monoclinic LiO₁₂P₄Sm (C2/c, monoclinic) / ML-HSE06 (remark: 4f levels left out) / estimated energy band gap 7.96 eV
junction between LaGa₀.₅Sc₀.₅O₃ and SrSnO₃, coherently strained to (001)-oriented SrTiO₃ / an ML model of a dielectric-dependent hybrid + spin-orbit coupling (remark: this method failed a lab check) / CBO (SrSnO₃ − LaGa₀.₅Sc₀.₅O₃) -2.76 eV
monoclinic Hf₂OsZn (P2₁/m, monoclinic) / ML-PBEsol + spin-orbit coupling / resistivity ρ at 300 K 47 μΩ·cm
single-layer antimonene in contact with HfN (100) / ML-r2SCAN+rVV10 with HSE06 band edges (remark: this method failed a lab check) / electron Schottky barrier 0.64 eV
Mo3Te4Se2 (P-6m2) / ML-r2SCAN+rVV10 (remark: without LO-TO splitting) / highest optical phonon frequency at Γ 330 cm⁻¹
orthorhombic ordered Cs₀.₅K₀.₅P (P2₁2₁2₁, orthorhombic) / ML-r2SCAN+rVV10 / bulk modulus K 19.4 GPa
cubic CaSSn (P2₁3, cubic) / ML-r2SCAN / effective mass of holes 0.80 m_e
orthorhombic La₂Mn₂S₅ (Ima2, orthorhombic) / ML-r2SCAN+rVV10 / effective mass of holes 1.18 m_e